# Machine-learning estimates for materials that may not exist

Sr2YMoO6 (space group C2/m) / ML-r2SCAN+U / effective mass of electrons 0.99 mₑ
Cr2Ti4O11 (space group P-1) / ML-r2SCAN+U / effective mass of a hole (m*_h) 13.2 mₑ